| crystal | symmetry | system | method | result |
|---|---|---|---|---|
| Ba-Zn-In compound Ba4Zn2In | R-3m | - | ML-r²SCAN | predicted band gap 0.0 eV |
| holmium beryllium boride Ho2Be2B3 | C2/m | (20-1) surface | ML-GGA-PBEsol | work function φ 3.0 eV |
| potassium niobium oxide KNb13O33 | C2/m | - | ML-r²SCAN | K0 113 GPa |
| ZrTiZn2Ga2O9 | C2 | - | ML-r²SCAN | E_form -2.5 eV atom⁻¹ |